C14H18BrNO4Ca (P21) / ML-r2SCAN+rVV10 / estimated band gap: 3.99 eV
Na2HfSe3 (C2/m) / ML-HSE06 / optical permittivity ε_opt: 5.89
ZrPb2Ge (I-4m2), (116) face / ML-r2SCAN / vacuum work function: 4.07 eV
CoPtTe (Pm) / ML-r2SCAN (remark: without LO-TO splitting) / highest-frequency Γ mode without LO–TO splitting: 239 cm⁻¹